{"compound": "KNa₃I₄", "space_group": "Cmmm", "method": "ML-r2SCAN+rVV10 shifted to the HSE06 gap", "refractive index at 589 nm for light polarized along c": 1.9}
{"compound": "NaIn(PO₄)F", "space_group": "P-6m2", "method": "ML-r2SCAN shifted to the HSE06 gap", "refractive index at 589 nm for light polarized along c": 1.6}